# Properties predicted by machine learning for materials that may not exist

We ran ML-r²SCAN+rVV10 on TiN(100) (Fm-3m) covered by YSi2(10-10) (P6/mmm), coincidence cell 2 (remark: this method failed a lab check) and found that its work of separation is 1.18 J m-2.